Estimated by a model fitted to DFT

molybdenite (MoS2) (space group P63/mmc), nearest-neighbour configuration of the Na_i defect and substitutional La on the Mo site by ML-estimated HSE06 => binding energy (Fermi level at the valence band's top) 0.21 eV
diamond cubic silicon (space group Fd-3m), complex formed by an interstitial vanadium atom and an interstitial nickel atom by ML-HSE06 => binding energy E_b (positive if bound) for Niᵢ[0] + vanadiumᵢ[+1] ⇌ (Niᵢ-vanadiumᵢ)[+1] 0.33 eV
HfO2 (space group Pca21), Ta on Hf's site next to interstitial Fe by ML-HSE06 => complex binding energy with E_F at mid-gap -0.02 eV
bixbyite Sc2O3, first-neighbour pair formed by Sn occupying one Sc site and C occupying one O site by estimated HSE06 => binding energy (positive if they attract) (C_O(+6) + Sn_Sc(+1) → C_O–Sn_Sc(+7)) -1.94 eV
zinc-blende GaAs, single Ti atom replacing Ga and one O atom in place of a host As atom on neighbouring sites by ML-estimated HSE06 (remark: shallow levels aren't counted) => location of ε(0/-1) above the valence band edge 1.1 eV
beta-Ga2O3 (space group C2/m), Zr on the Ga sublattice and the W-on-Ga substitution side by side by ML-HSE06 => binding energy (positive if they attract) (W_Ga(+1) + Zr_Ga(+1) → W_Ga–Zr_Ga(+2)) -0.3 eV
3C-SiC (space group F-43m), complex of a single H interstitial and a single Ni atom replacing C at nearest-neighbour separation by ML-predicted HSE06 (remark: shallow levels aren't counted) => transition level below conduction band (+1/0) 1.13 eV
wurtzite ZnO (space group P63mc), Zr_Zn-H_i pair by estimated HSE06 => binding energy of the complex formed via Zr_Zn(+2) + H_i(+1) → Zr_Zn–H_i(+3) -0.9 eV
ZrSiO4, As_O–V_O pair in the -1 charge state, zircon-type by surrogate r2SCAN => kinetic barrier to long-range diffusion 3.92 eV
C (space group Fd-3m), single As atom replacing C adjacent to Te occupying one C site by ML-HSE06 => pair binding energy at total charge +3 -3.84 eV
Hf0.5Zr0.5O2 in hafnia's polar orthorhombic form, with Hf and Zr in alternate (001) planes, complex of the Se-on-O substitution and Al on the Zr sublattice at nearest-neighbour separation by surrogate HSE06 => binding energy (attraction positive) for Al_Zr(-1) + Se_O(0) → Al_Zr–Se_O(-1) 1.03 eV
cubic Y2O3, B-on-Y substitution and Cu on the Y sublattice side by side by estimated HSE06 => binding energy for B_Y(0) + Cu_Y(0) → B_Y–Cu_Y(0) 1.08 eV
diamond-cubic Ge (space group Fd-3m), nearest-neighbor pair of substitutional S on the Ge sublattice and Lu on the Ge site by ML-predicted HSE06 => complex binding energy for total charge 0 1.34 eV
2H-WSe2, Sc on W's site next to interstitial C by ML-predicted HSE06 (remark: shallow levels aren't counted) => 0/-1 transition level relative to the CBM (downward) 0.06 eV
MgO (space group Fm-3m), P on Mg's site next to interstitial F by estimated HSE06 => complex binding energy with E_F at mid-gap 1.33 eV
wurtzite AlN, nearest-neighbour pair of the N_i defect and a single C atom replacing N by ML-predicted HSE06 => binding energy (Fermi level at the valence band's top) 2.25 eV
crystalline InGaZnO4, with Ga and Zn ordered in rows, Li_i defect in the first coordination shell of La on the In sublattice by ML-predicted HSE06 => binding energy in the neutral charge state 0.1 eV
baddeleyite (ZrO2), one C atom in an interstitial position paired with a single La atom replacing Zr at nearest-neighbour distance by estimated HSE06 => charge-neutral pair binding energy 2.98 eV
CuAu-I ordered InGaAs2, nearest-neighbor pair of a missing In atom and the As vacancy, an ordered alloy by ML-predicted HSE06 => binding energy associated with v_As(+1) + v_In(-2) + e⁻ → v_As–v_In(-2) 1.45 eV
wurtzite GaN, nearest-neighbor pair of a manganese atom occupying a gallium site and a Mn_Ga substitution by surrogate HSE06 (remark: shallow levels aren't counted) => transition level below conduction band (+1/0) 2.35 eV
rutile TiO2 (space group P42/mnm), nearest-neighbour configuration of the Ga-on-Ti substitution and Zr occupying one Ti site by surrogate HSE06 (remark: shallow levels aren't counted) => +1/0 level, VBM-referenced 0.3 eV
zinc-blende BN, interstitial Mn atom and a single Hf atom replacing B on neighbouring sites by estimated HSE06 (remark: shallow levels aren't counted) => ε(+3/+2) above the valence band maximum 1.44 eV
wurtzite BeO, Co_i interstitial beside a La_Be substitution by surrogate HSE06 (remark: shallow levels aren't counted) => -2/-3 charge-state transition energy above the VBM 9.53 eV
GeO2 (space group P42/mnm), Sb migration by the interstitial mechanism, rutile, charge +5 by ML-estimated HSE06 => migration energy 2.11 eV
sapphire (Al2O3), vacancy of O next to interstitial Be by ML-estimated HSE06 (remark: shallow levels aren't counted) => transition level above valence band (0/-2) 7.47 eV
β-Si3N4, Sc at a Si site paired with an O atom at an interstitial site by surrogate HSE06 (remark: shallow levels aren't counted) => transition level above valence band (-1/-3) 3.08 eV
AlAs (space group F-43m), Zn migration by the interstitial mechanism, zinc-blende, charge +2 by surrogate r2SCAN => migration barrier 0.67 eV
SiGe, ordered as zinc blende (the real alloy is random), first-neighbour pair formed by B at a site normally held by Si and the Fe-on-Ge substitution by ML-estimated HSE06 => stabilization energy of the pair in B_Si(-1) + Fe_Ge(0) → B_Si–Fe_Ge(-1) 0.09 eV
zinc-blende GaP (space group F-43m), vacancy on the Ga site beside Sb substituting for Ga by ML-estimated HSE06 (remark: shallow levels aren't counted) => transition level above valence band (+1/0) 0.27 eV
α-quartz SiO2 (space group P3221), interstitial Cu beside a P_Si substitution by ML-predicted HSE06 (remark: shallow levels aren't counted) => E_C − ε(+2/0) 3.93 eV